Approximate values from a learned model for materials that may not exist (not calculations):

silicon yttrium magnesium oxide glass (Si0.59Y0.27Mg0.14O1.725) | an ML model of a learned potential | ρ: 3.20 g/cm^3
Se-Sb-Ga glass (8 at.% Sb and 3 at.% Ga, balance Se) | an ML model of a learned potential | ρ: 4.37 g/cm^3
Sb-Si glass (48 at.% Si, balance Sb) | an ML model of a learned potential | ρ: 4.74 g/cm^3
silicon lanthanum titanium oxide glass (Si0.6La0.29Ti0.11O1.855) | an ML model of a learned potential | ρ: 3.65 g/cm^3
silicon tantalum titanium oxide glass (Si0.71Ta0.24Ti0.05O2.12) | an ML model of a learned potential | ρ: 3.38 g/cm^3
S-Si-Ge glass (14 at.% Si and 3 at.% Ge, balance S) | an ML model of a learned potential | ρ: 1.85 g/cm^3
Te-Se-Ga-Si glass (35 at.% Se, 18 at.% Ga and 11 at.% Si, balance Te) | an ML model of a learned potential | ρ: 4.54 g/cm^3
Si29La6.8O56.5N7.7 glass | an ML model of a learned potential | ρ: 3.18 g/cm^3
silicon scandium aluminum yttrium oxide glass (Si0.37Sc0.26Al0.24Y0.13O1.685) | an ML model of a learned potential | ρ: 3.20 g/cm^3
Te-As glass (14 at.% As, balance Te) | an ML model of a learned potential | ρ: 5.75 g/cm^3
amorphous Si53Al47 oxynitride with 40% N | an ML model of a learned potential | ρ: 2.81 g/cm^3
amorphous Si64Y24Ta10Ti2 oxynitride with 5% N | an ML model of a learned potential | ρ: 3.56 g/cm^3
Si-Ti-Sc-O glass (cation ratio Si:Ti:Sc = 84:9:7) | an ML model of a learned potential | ρ: 2.27 g/cm^3
Te-As-Sb-Se glass (34 at.% As, 19 at.% Sb and 9 at.% Se, balance Te) | an ML model of a learned potential | ρ: 5.45 g/cm^3
As-S-Si glass (40 at.% S and 14 at.% Si, balance As) | an ML model of a learned potential | ρ: 2.96 g/cm^3
As-Ge-Ga glass (25 at.% Ge and 14 at.% Ga, balance As) | an ML model of a learned potential | ρ: 4.77 g/cm^3
amorphous As54Si9Se30S7 | an ML model of a learned potential | ρ: 3.90 g/cm^3
Te-As-Ge-Si glass (21 at.% As, 14 at.% Ge and 9 at.% Si, balance Te) | an ML model of a learned potential | ρ: 4.97 g/cm^3
amorphous Si63Al24Y13 oxide | an ML model of a learned potential | ρ: 2.69 g/cm^3
amorphous As28Se59S13 | an ML model of a learned potential | ρ: 3.96 g/cm^3
Si27.3Al10.6O45.3N16.8 glass | an ML model of a learned potential | ρ: 2.62 g/cm^3
aluminum lanthanum germanium oxide glass (Al0.55La0.32Ge0.13O1.565) | an ML model of a learned potential | ρ: 4.29 g/cm^3
amorphous As30Sb17Ge8Te37S8 | an ML model of a learned potential | ρ: 5.25 g/cm^3
Si28.7Mg6.7Y3.9O42.5N18.2 glass | an ML model of a learned potential | ρ: 2.94 g/cm^3
Te-As glass (46 at.% As, balance Te) | an ML model of a learned potential | ρ: 5.39 g/cm^3
Si16.1Sr12.6Ta10.6O39.5N21.2 glass | an ML model of a learned potential | ρ: 4.93 g/cm^3
S-Ge-As glass (14 at.% Ge and 9 at.% As, balance S) | an ML model of a learned potential | ρ: 2.37 g/cm^3
aluminum strontium silicon oxide glass (Al0.49Sr0.37Si0.14O1.385) | an ML model of a learned potential | ρ: 3.44 g/cm^3
Si29.6Al6.9O51.4N12.1 glass | an ML model of a learned potential | ρ: 2.48 g/cm^3
amorphous Si56Sc44 oxide | an ML model of a learned potential | ρ: 2.84 g/cm^3
amorphous Si69Ta31 oxide | an ML model of a learned potential | ρ: 3.67 g/cm^3
silicon lanthanum tantalum oxide glass (Si0.52La0.42Ta0.06O1.82) | an ML model of a learned potential | ρ: 4.51 g/cm^3